Estimates from a network trained on simulations for known or invented materials (not first-principles results).

## Ag3MoHf2 in P4/mmm
ML-DFT (r2SCAN) results
bulk modulus: 132 GPa

## ErPt2–Si(111) interface
ML-r2SCAN with HSE06 band edges results
remark: this method failed a lab check; 4f levels left out
electron barrier: 0.60 eV

## In2SiS4 in C2/m, temperature: 300 K
ML-r2SCAN+rVV10 results
isotopically pure lattice thermal conductivity: 1.53 W/(m K)

## Si0.875Sn0.125/Zn0.25Cd0.75S0.8125Se0.1875 heterojunction on a (110) MgS0.9375Te0.0625 substrate
ML-HSE06 + SOC results
remark: this method failed a lab check
hole barrier from the first layer into the second: 1.42 eV